Compound & Space group & Theory & ΔHf [eV/atom] \\
\hline
Mn3SI6Cl & Cm & ML-r2SCAN+U+rVV10 & -0.63 \\